These calculated values have been blurred a little, so none is exact

Q: What does approximate HSE06 give for a complex of Y at a Zr site and Y replacing a Zr atom in baddeleyite (ZrO2) (remark: the host may rearrange around Y_Zr–Y_Zr(+2); the host may rearrange around Y_Zr(+1))?
A: The binding energy (Fermi level at the host's own trapped hole's level) is 1.21 eV.

Q: What does approximate HSE06 give for Ga replacing a Zn atom next to N on the O site in wurtzite ZnO (P63mc)?
A: The neutral binding energy is 1.79 eV.